# Values estimated by a neural network for materials that may not exist

[ML-r2SCAN+rVV10] LaTeS in P4/nmm, tetragonal: modulus of rigidity = 33.0 GPa